- Al(111) coating on antifluorite-structured Na2O(111): ML-r2SCAN+rVV10 (remark: this method failed a lab check) work of separation W_sep 0.47 J/m²